# Machine-learning estimates for possibly hypothetical materials

1. orthorhombic Ag8Au8Mg3Pd3 (space group Cmme): ML-r²SCAN square root of the mean-square Fermi velocity 9.1 ×10⁵ m/s
2. tetragonal BiSb5Sc8 (space group I-4): ML-r2SCAN+rVV10 square root of the mean-square Fermi velocity 1.95 ×10⁵ m/s
3. trigonal BeBiLa14 (space group P3m1): ML-r²SCAN square root of the mean-square Fermi velocity 1.91 ×10⁵ m/s
4. tetragonal CuMg4Rh2 (space group I4/mmm): ML-r²SCAN square root of the mean-square Fermi velocity 7.39 ×10⁵ m/s
5. orthorhombic Ga2MgNb5 (space group Pbam): ML-r²SCAN square root of the mean-square Fermi velocity 3.30 ×10⁵ m/s
6. tetragonal AlAu2BaGe (space group I4mm): ML-r²SCAN square root of the mean-square Fermi velocity 7.35 ×10⁵ m/s
7. tetragonal Hg12In3Pt (space group P4/mmm): ML-r²SCAN square root of the mean-square Fermi velocity 10.3 ×10⁵ m/s
8. monoclinic Mg3Si4Sr2 (space group C2/m): ML-r²SCAN square root of the mean-square Fermi velocity 4.10 ×10⁵ m/s
9. monoclinic Al3La18Mg6Zn16 (space group P2_1/c): ML-r²SCAN square root of the mean-square Fermi velocity 1.95 ×10⁵ m/s
10. La6ZnGe7Au4 (space group P63/mmc): ML-r²SCAN square root of the mean-square Fermi velocity 3.02 ×10⁵ m/s
11. MnPt5 (space group P4/mmm): ML-r²SCAN square root of the mean-square Fermi velocity 3.95 ×10⁵ m/s
12. AlPtCuIn (space group F-43m): ML-r²SCAN square root of the mean-square Fermi velocity 12.1 ×10⁵ m/s
13. tetragonal Cu4RuSi5 (space group P4/mmm): ML-r²SCAN square root of the mean-square Fermi velocity 6.92 ×10⁵ m/s
14. monoclinic NiSc2Si2 (space group C2/m): ML-r²SCAN square root of the mean-square Fermi velocity 2.78 ×10⁵ m/s
15. orthorhombic Al3Ba4Zn (space group Pmm2): ML-r²SCAN square root of the mean-square Fermi velocity 2.83 ×10⁵ m/s
16. Y2Pt3AuIn4 (space group P-4m2): ML-r²SCAN square root of the mean-square Fermi velocity 6.16 ×10⁵ m/s